Calculated results with some random noise added

Formula  Space group  System  Method  Remark  Result
monoclinic HfO2  -  nitrogen substituting for oxygen beside lanthanum in place of one hafnium atom  approximate HSE06  La_Hf–N_O(0) has rearranged away from the named sites; the host may rearrange around La_Hf–N_O(0)  binding energy for all-neutral constituents 2.09 eV
alpha-Al2O3  -  Si at a site normally held by Al immediately neighbouring Mg occupying one Al site  approximate HSE06  some electrons of Mg_Al–Si_Al(-4) may be the host's own; some electrons of Si_Al(-3) may be the host's own  binding energy (positive if they attract) (Mg_Al(-1) + Si_Al(-3) → Mg_Al–Si_Al(-4)) -0.28 eV
wurtzite GaN  -  C on N's site next to Li on Ga's site  approximate HSE06  C_N–Li_Ga can rearrange into a lower defect  binding energy (positive if they attract) (between neutral defects) 1.17 eV
diamond-cubic Ge  Fd-3m  B on Ge's site next to a vacancy of Ge  approximate HSE06  -  binding energy (positive if they attract) (B_Ge(-1) + v_Ge(-1) → B_Ge–v_Ge(-2)) -0.03 eV
zinc-blende ZnSe  -  Cl on Se's site next to a vacancy of Se  approximate HSE06  the host may rearrange around Cl_Se–v_Se(+1)  complex binding energy with E_F at mid-gap -0.47 eV
β-Ga2O3  -  Al_Ga-Ca_Ga complex  approximate HSE06  -  complex binding energy with E_F at mid-gap -0.1 eV
β-Si3N4  -  nearest-neighbour pair of P substituting for Si and the C_Si substitutional defect  approximate HSE06  -  neutral binding energy 2.31 eV
4H-SiC  -  Ti on the Si sublattice immediately neighbouring O at a site normally held by C  approximate HSE06  -  charge-neutral pair binding energy 1.14 eV
Hf0.5Zr0.5O2 in hafnia's polar orthorhombic form, with Hf and Zr in alternate (001) planes  -  vacancy on the oxygen site next to a V_Zr vacancy  approximate HSE06  the host may rearrange around v_O–v_Zr(+2); a lower state of v_O–v_Zr(+2) may be missing; v_Zr(0) can rearrange into a lower defect; the host may rearrange around v_Zr(0); v_Zr can rearrange into a lower defect  binding energy evaluated at the host's own trapped hole's level 1.37 eV
hafnon, HfSiO4  -  Y in place of one Hf atom beside P substituting for Si  approximate HSE06  -  charge-conserving binding energy for P_Si(+1) + Y_Hf(0) → P_Si–Y_Hf(+1) 0.34 eV
c-Si  -  nearest-neighbour pair of substitutional In on the Si site and the In-on-Si substitution  approximate HSE06  -  binding energy at E_F = the conduction band's bottom -0.77 eV
cubic Y2O3  Ia-3  complex of F substituting for O and a missing O atom  approximate HSE06  -  fixed-charge binding energy for F_O(0) + v_O(0) → F_O–v_O(0) 0.42 eV